Predictions of a model fitted to DFT for possibly hypothetical materials (not calculations):

Formula  Symmetry  Case  Functional  Result
Ac2TiHg2Pt3O13  C2  -  ML-hybrid DFT (HSE06)  static dielectric constant κ 16.4
Ba3Ga3PPd7  Cmcm, no. 63  -  ML-DFT (r2SCAN)  ωp 2.53 eV
LiAl2V3O8  R-3m  (01-15) surface, from the bulk band edges  ML-DFT (r2SCAN)  valence band maximum below the vacuum level 4.82 eV
Nb2N3  P-4m2  neutral N vacancy, N-rich  ML-r2SCAN+rVV10  defect formation energy 0.84 eV